Rough figures, taken from calculations and perturbed at random.

The value we adopt for the approximate hybrid DFT (HSE06) (+1/0) level's depth below the conduction band minimum of Al substituting for La complexed with Y substituting for La in A-lanthanum oxide (remark: the host may rearrange around Al_La–Y_La(+1)) is 4.66 eV.
Here the (+1/0) level's depth below the conduction band minimum for F substituting for O complexed with an O-site vacancy in m-hafnium oxide is given by approximate hybrid DFT (HSE06) as about 0.81 eV.
Approximate hybrid DFT (HSE06) | N substituting for O complexed with N substituting for O in rutile tin dioxide | (0/-1) level's depth below the conduction band minimum | about 0.54 eV
[approximate hybrid DFT (HSE06)] The (+1/-2) level's depth below the conduction band minimum for N substituting for O complexed with N substituting for O in cubic yttrium oxide is about 2.6 eV.
If you need the (0/-1) level's depth below the conduction band minimum for Ga substituting for Si complexed with Mg substituting for Si in 4H-silicon carbide, approximate hybrid DFT (HSE06) gives about 2.94 eV.
With exchange and correlation described by approximate hybrid DFT (HSE06), the (+1/0) level's depth below the conduction band minimum for Ag substituting for Zn in wurtzite zinc oxide is about 2.24 eV.
For the (+1/0) level's depth below the conduction band minimum for Cu substituting for Zn complexed with interstitial Li in zincite (zinc oxide), the approximate hybrid DFT (HSE06) value is 1.1 eV.
The approximate hybrid DFT (HSE06) (0/-1) level's depth below the conduction band minimum for Al substituting for Sc complexed with Al substituting for Sc in cubic scandium oxide (No. 206) is -0.3 eV.
The entry for C substituting for Si complexed with S substituting for O in quartz (silica) (No. 154) (remark: C_Si–S_O(-2) can rearrange into a lower defect; some electrons of C_Si–S_O(-2) may be the host's own; C_Si–S_O can rearrange into a lower defect; the host may rearrange around C_Si–S_O(-2)) records the approximate hybrid DFT (HSE06) (-1/-2) level's depth below the conduction band minimum as about 0.9 eV.
The (+2/+1) level's depth below the conduction band minimum for Si substituting for Al complexed with an O-site vacancy in rhombohedral perovskite lanthanum aluminate, according to approximate hybrid DFT (HSE06), is about 2.2 eV.
We report the approximate hybrid DFT (HSE06) (0/-1) level's depth below the conduction band minimum for Ca substituting for In in bixbyite indium oxide as about 2.17 eV.
For reference, the approximate hybrid DFT (HSE06) (+4/+2) level's depth below the conduction band minimum for C on O's site next to Sn on Hf's site in monoclinic HfO2 (P21/c) is about 3.46 eV.
For reference, the approximate hybrid DFT (HSE06) (+2/0) level's depth below the conduction band minimum for C on O's site next to Sn on In's site in bixbyite In2O3 (Ia-3) is about 0.6 eV.
The short answer is that the approximate hybrid DFT (HSE06) (+2/0) level's depth below the conduction band minimum for La substituting for Zr complexed with interstitial H in zircon-type ZrSiO₄ is about 6.39 eV.
The (-2/-3) level's depth below the conduction band minimum that approximate hybrid DFT (HSE06) assigns to Ca substituting for Hf complexed with Si substituting for Hf in m-hafnium oxide (remark: some electrons of Ca_Hf–Si_Hf(-3) may be the host's own) is about 0.03 eV.
For B substituting for Si complexed with B substituting for Si in alpha-quartz silica, the approximate hybrid DFT (HSE06) (-1/-2) level's depth below the conduction band minimum is about 4.2 eV.
With approximate hybrid DFT (HSE06), the (+1/0) level's depth below the conduction band minimum for Cl substituting for S complexed with Cl substituting for S in tungstenite (tungsten disulfide) (No. 194) is about 0.59 eV.
Within the approximate hybrid DFT (HSE06) approximation, the (-1/-2) level's depth below the conduction band minimum for Zn substituting for In complexed with interstitial F in bixbyite indium oxide (remark: Zn_In–F_i can rearrange into a lower defect) takes the value about 0.7 eV.
